Wherever a method is named below, the value is a machine-learned estimate of what it would give, not a calculation or measurement. Some random noise has been added.

The ML-estimated HSE06 value of the pair stabilization energy (energy saved by combining two neutral defects into a neutral complex) for the Ga_Mg substitutional defect and the Mg vacancy side by side in rock-salt MgO is 4.8 eV.
For a defect pair in Si2N2O with a single Pd interstitial next to Na occupying one N site, the neutral-pair binding energy at the ML-estimated HSE06 level of theory is about 4.4 eV.
With the ML-estimated HSE06 functional, the defect-pair binding energy for the nearest-neighbour pair of the C interstitial and Sc at an interstitial site in SiC (P63mc) (remark: all defects neutral) works out to about 2.8 eV.
Q: What is the ML-estimated HSE06 defect-defect binding energy for a single C interstitial adjacent to an interstitial Li atom in zinc-blende ZnTe (remark: all defects neutral)? A: about 1.8 eV.
The ML-estimated HSE06 number for the binding energy (drop in energy from two distant neutral defects to one neutral pair) of a single In atom replacing Ge and an extra H atom between lattice sites side by side in quartz-type GeO2 is about 4.4 eV.
In the case of the Cr_i defect and the W_i defect on neighbouring sites in bulk 2H-MoS2, the pair binding energy (energy of the isolated neutral defects minus that of the neutral pair) from ML-estimated HSE06 is about 1.9 eV.
This section concerns Al2O3 (C2/m) containing the Be_Al substitutional defect and the O monovacancy as nearest neighbours, whose pair dissociation energy (energy needed to split the neutral pair into isolated neutral defects) in ML-estimated HSE06 is 4.42 eV.
The ML-estimated HSE06 data give the pairwise binding energy for a complex of the Ag interstitial and Sb occupying one Si site at nearest-neighbour separation in 3C-SiC (remark: all defects neutral) as 0.8 eV.
The defect-defect binding energy that ML-estimated HSE06 assigns to Cu at a site normally held by W directly beside the Pd_W substitutional defect in bulk 2H-WS2 (remark: all defects neutral) is 0.4 eV.
